# Output of a DFT surrogate for possibly hypothetical materials (not calculations)

## LaCoSi (space group P4/nmm), (112) surface
ML-r2SCAN+rVV10 results
work function: 3.19 eV

## amorphous Sb oxynitride with 22% N
ML-r²SCAN results
remark: a learned potential made the glass
static dielectric constant: 24.0

## TiHgSn (space group P63mc), Hg and Sn on each other's sites, charge: 0
ML-r²SCAN results
formation energy of a close antisite pair: 0.32 eV

## tetragonal FeAgGeO₄ (space group #82), O-site vacancy
ML-HSE06 results
remark: further charges may be stable
transition level ε(1+/0) measured from the VBM: 0.83 eV